Values estimated by a neural network for possibly hypothetical materials (not simulated directly).

monoclinic Mn2BaWO6 [C2, no. 5] was studied in ML-r2SCAN+U, where its estimated E_g (direct) equals 2.38 eV.

Within ML-r2SCAN+rVV10, monoclinic Cs2Cd2O2S [C2/m, no. 12] is found to have an estimated E_g (direct) of 1.93 eV.

monoclinic La3Au5O12 [C2/c, no. 15] was studied in ML-r2SCAN+U, where its estimated E_g (direct) equals 1.93 eV.

Within ML-HSE06 hybrid DFT, tetragonal Li2CaMn2GeV2O12 [I41/acd, no. 142] is found to have an estimated E_g (direct) of 3.05 eV.

monoclinic Rb5Te2H5PdPb [P2/m, no. 10] was studied in ML-HSE06 hybrid DFT, where its estimated E_g (direct) equals 2.16 eV.

orthorhombic NaMg6BiSe7 [Pmc21, no. 26] was studied in ML-HSE06 hybrid DFT, where its estimated E_g (direct) equals 1.20 eV.

Within ML-r2SCAN+rVV10, trigonal K3ICl2 [P-3m1, no. 164] is found to have an estimated E_g (direct) of 4.38 eV.

Within ML-HSE06+D3, Ge2Sb2SSe4 [P-3m1] is found to have an estimated E_g (direct) of 0.31 eV.

Within ML-HSE06 hybrid DFT, orthorhombic POCl3 [P212121, no. 19] is found to have an estimated E_g (direct) of 6.03 eV.

monoclinic YScCd2Sb2Se2 [P2/m, no. 10] was studied in ML-r2SCAN meta-GGA, where its estimated E_g (direct) equals 0.57 eV.

orthorhombic LiCu2GaPu2O8 [Imm2, no. 44] was studied in ML-r2SCAN+U, where its estimated E_g (direct) equals 1.11 eV.

Within ML-r2SCAN meta-GGA, orthorhombic Ba3Bi2Zn2La2O5 [Pbcm, no. 57] is found to have an estimated E_g (direct) of 0.70 eV.